Estimated by a model fitted to DFT

1. Im-3m Ra (110)/P4/nmm SnO (001): estimated r2SCAN+rVV10 (remark: this method failed a lab check: work of separation) work of separation 0.5 J/m²
2. P63/mmc Nb4AlC3 (0001)/Pm-3m VIr3 (100): estimated r2SCAN+rVV10 work of separation 6.2 J/m²
3. Fm-3m Pb(100) on C2/m TaAs2(10-1): estimated r2SCAN+rVV10 work of separation 0.9 J/m²
4. film of CuZn (110) on WB (112): estimated r2SCAN+rVV10 (remark: this method has passed no lab check, and failed one on pairs that react) work of separation 3.2 J/m²
5. P63/mmc Hf2S (10-10)/P63/mmc C (0001): estimated r2SCAN+rVV10 work of separation 0.3 J/m²
6. P63/mmc Cd(0001) on R-3m B6O(10-11): estimated r2SCAN+rVV10 (remark: this method failed a lab check: work of separation) work of separation 1.8 J/m²
7. P4/nmm InBi(001) on Im-3m W(100): estimated r2SCAN+rVV10 work of separation 2.8 J/m²
8. P4/nmm LaCuOS (001)/P-4m2 InGaP2 (112) [zincblende (110)]: estimated r2SCAN+rVV10 work of separation 1.1 J/m²